ML-r²SCAN+rVV10 gives Rh3TiSe4 (P-43m) an interband ε2 (5 eV) of 5.16.

ML-DFT (r2SCAN) predicts that Er4Ni3Si (Pmm2) has an interband ε2 (5 eV) of 6.20.

ML-DFT (r2SCAN) gives Sc4PdS4 (I4/m) an interband ε2 (5 eV) of 5.25.

ML-DFT (r2SCAN) predicts that Ba<sub>4</sub>LaSi<sub>12</sub> (Im-3, cubic) has an interband ε2 (5 eV) of 7.96.

ML-DFT (r2SCAN) predicts that Al<sub>7</sub>Sn<sub>6</sub> (R-3m, rhombohedral) has an interband ε2 (5 eV) of 1.77.

ML-DFT (r2SCAN) predicts that Sc2Pt2GaAg3 (Cm) has an interband ε2 (5 eV) of 7.96.

ML-DFT (r2SCAN) gives Ca6ScAg5 (P2/m) an interband ε2 (5 eV) of 3.33.

ML-DFT (r2SCAN) gives Rh<sub>6</sub>SiSn<sub>3</sub>Y (P-6m2, hexagonal) an interband ε2 (5 eV) of 8.6.

ML-DFT (r2SCAN) predicts that Cu<sub>5</sub>Nb<sub>6</sub>Ti<sub>5</sub> (Imm2, orthorhombic) has an interband ε2 (5 eV) of 10.0.

ML-DFT (r2SCAN) predicts that Au2SiTe (P-6m2) has an interband ε2 (5 eV) of 6.46.

ML-DFT (r2SCAN) predicts that Hf8BGe2 (Immm) has an interband ε2 (5 eV) of 9.7.

ML-DFT (r2SCAN) gives AgSc<sub>2</sub>Te<sub>3</sub> (C2/m, monoclinic) an interband ε2 (5 eV) of 7.83.